Neural-network predictions for real and hypothetical materials:

We ran ML-r²SCAN on K2Te2O7 in P-1 and found that its elastic constant C$_{13}$ is 26 GPa.

We ran ML-r²SCAN on triclinic VHgAg$_{3}$O$_{4}$ in P1 and found that its elastic constant C$_{13}$ is 52 GPa.

We ran ML-r²SCAN+U on monoclinic BaMnAs$_{2}$O$_{8}$ in C2/m and found that its elastic constant C$_{13}$ is 33 GPa.

We ran ML-r²SCAN on tetragonal Pd$_{4}$CaSi$_{8}$ in I4/mmm and found that its elastic constant C$_{13}$ is 100 GPa.